We used a machine-learned model to estimate what the named method would give for every value below; these are not calculations or measurements. Some random noise has been added.

The surrogate r2SCAN+rVV10 functional places the work of separation (relaxed separated slabs minus the joined interface, per unit area, with the impurity on its preferred side) for Ni(111) in contact with SnO<sub>2</sub>(100) across an interface containing 4.1e14 atoms/cm² of Cl (remark: this method failed a lab check: a work of adhesion's change between two substrates) at 0.7 J m-2.
When the Cu(111)/LiNbO<sub>3</sub>(11-20) junction incorporating O at an areal density of 4.9 nm^-2 (remark: this method failed a lab check: a work of adhesion's change between two substrates) is treated with surrogate r2SCAN+rVV10, the relaxed work of separation is 1.2 J m-2.
Property: relaxed separation energy per unit area; system: an interface holding Cl at 0.71 monolayer coverage between Ni(111) and SnO<sub>2</sub>(100) (remark: this method failed a lab check: a work of adhesion's change between two substrates); surrogate r2SCAN+rVV10 value: 0.8 J m-2.
The surrogate r2SCAN+rVV10 data give the relaxed film-substrate work of separation for Ru(0001) in contact with β-silicon nitride-type Si<sub>3</sub>N<sub>4</sub>(10-10) across an interface containing N at 1/4 monolayer coverage (remark: this method failed its lab check) as 2.08 J m-2.
The entry for an interface holding Mg at 5.9 atoms per nm² between Al<sub>3</sub>Sc(111) and MgF<sub>2</sub>(110) (remark: not checked against measurements) records the surrogate r2SCAN relaxed work of separation as 0.6 J m-2.
The surrogate r2SCAN number for the work of separation after relaxation of a film of RuAl(110) on Hf-terminated SrHfO<sub>3</sub>(101) with N at a dose of 1.1e15 cm^-2 at the interface (remark: not checked against measurements) is 0.9 J m-2.
Property: work of separation (relaxed, with the impurity staying on whichever surface gives the lower energy); system: the Cr(110)-on-NiGe(210) interface carrying an amount of B equivalent to 2/3 ML (remark: not checked against measurements); surrogate r2SCAN value: 2.5 J m-2.
For reference, the surrogate r2SCAN relaxed separation work (lower of the values for leaving the impurity on the film or on the substrate) for Sn(100) deposited over 7.0 F atoms per square nanometre on SnO(001) (remark: not checked against measurements) is 0.3 J m-2.
What does surrogate r2SCAN+rVV10 give for the work of separation (relaxed, with the impurity staying on whichever surface gives the lower energy) of Cu(001) deposited over an amount of Si equivalent to 0.17 ML on NbC(110) (remark: this method has passed no lab check, and failed one on pairs that react)? 3.1 J m-2.
Result for the NiAl(110)/Ti-terminated TiB<sub>2</sub>(0001) stack with F at 0.69 monolayer coverage between the layers (remark: this method has passed no lab check, and failed one on pairs that react), surrogate r2SCAN+rVV10 level, interfacial work of separation (both surfaces relaxed, impurity retained by the one that binds it more strongly): 0.4 J m-2.
Result for the Co(0001)/corundum-type In<sub>2</sub>O<sub>3</sub>(11-20) boundary decorated with Al at 3.6 atoms per nm² (remark: not checked against measurements), surrogate r2SCAN level, work of separation (relaxed separated slabs minus the joined interface, per unit area, with the impurity on its preferred side): 1.7 J m-2.
In this work, the relaxed separation work for V<sub>2</sub>C(111) coated with Cu(001), with Cl impurities at 3.4e14 cm⁻² at the boundary (remark: this method has passed no lab check, and failed one on pairs that react) at the surrogate r2SCAN+rVV10 level is 1.22 J m-2.
The relaxed adhesion energy (work per area to split the interface, minimized over which surface keeps the impurity) for Tl(0001) in contact with TiC(001) across an interface containing 8.0 Cr atoms per square nanometre (remark: this method has passed no lab check, and failed one on pairs that react), according to surrogate r2SCAN+rVV10, is 1.94 J m-2.
Method: surrogate r2SCAN; property: impurity-modified work of separation; structure: the TiN(001)/C49-type TiSi<sub>2</sub>(001) stack with a sheet density of 1.2e15 Ti atoms per cm² between the layers (remark: not checked against measurements); value: 3.4 J m-2.
With surrogate r2SCAN+rVV10, the work of separation (relaxed, with the impurity staying on whichever surface gives the lower energy) for K(110) in contact with B-terminated Ta<sub>2</sub>B(001) across an interface containing Cl at an areal density of 12.0 nm^-2 (remark: this method has passed no lab check, and failed one on pairs that react) is 0.3 J m-2.
In the surrogate r2SCAN+rVV10 description of the Au(001)/Al-terminated Nb<sub>2</sub>AlC(0001) interface with 6.0 N atoms per square nanometre (remark: this method has passed no lab check, and failed one on pairs that react), the interfacial work of separation is 2.7 J m-2.
